ML MoSSe (S side down)/CoSi2(111) interface by ML-r²SCAN+rVV10 with HSE06 band edges (remark: this method failed a lab check) → n-type SBH 0.8 eV
PbTe2 [Pnnm] by ML-r²SCAN+rVV10 (remark: without LO-TO splitting) → top zone-centre optical mode 174 cm^-1
Hf3Ga3Al [C2/m], (11-2)-oriented surface by ML-r2SCAN meta-GGA → E_surf 1.7 J m-2
K6Np2Al6Ir3O23 [Cmcm], (001) surface, from the bulk band edges by ML-r²SCAN+rVV10 → valence band maximum below the vacuum level 3.7 eV